| Crystal | Functional | Interfacial energy σ [J m⁻²] |
|---|---|---|
| CuAl2/AlN(10-10) interface | ML-DFT-r2SCAN | 1.70 |
| Nb3Ge/BAs(001) interface | ML-DFT-r2SCAN | 0.81 |
| EuSi2/GaN(0001) interface | ML-DFT-r2SCAN | 0.80 |
| La3Se4/ZnSe(001) interface | ML-DFT-r2SCAN | 0.05 |
| In on β-Ga2O3(-201) | ML-DFT-r2SCAN | 0.64 |
| Gd/H-terminated diamond(100) interface | ML-DFT-r2SCAN | 0.83 |
| WIr3/SiGe(110) interface | ML-DFT-r2SCAN | 0.59 |
| ScSi on InGaAs2(110) | ML-DFT-r2SCAN | -0.16 |
| YC2 on AlAs(110) | ML-DFT-r2SCAN | 0.01 |
| ScAl3/Si(100) interface, with Sb segregated at the interface | ML-DFT-r2SCAN | 1.00 |
| Yb/H-terminated diamond(100) interface | ML-DFT-r2SCAN | 1.05 |
| V2H on InGaP2(001) | ML-DFT-r2SCAN | 0.17 |
| Ir2Si/AlP(001) interface | ML-DFT-r2SCAN | 0.73 |
| SnP3 on ZnS(001) | ML-DFT-r2SCAN | 0.75 |
| MoRh3 on β-Ga2O3(001) | ML-DFT-r2SCAN | 2.22 |
| NbH2 on diamond(110) | ML-DFT-r2SCAN | 3.45 |
| NbB on AlP(110) | ML-DFT-r2SCAN | 1.65 |
| YRh5/CdZnTe2(001) interface | ML-DFT-r2SCAN | -0.33 |
| ZrOs2/InAlP2(001) interface | ML-DFT-r2SCAN | 0.21 |
| YB12 on CdTe(001) | ML-DFT-r2SCAN | 1.64 |
| Au3Cu/ZnS(110) interface | ML-DFT-r2SCAN | 0.96 |
| TiOs/In2AsP(001) interface | ML-DFT-r2SCAN | 0.77 |
| Y2In on CdSe(000-1) | ML-DFT-r2SCAN | -2.18 |
| V2Ga5/O-terminated diamond(110) interface | ML-DFT-r2SCAN | -1.87 |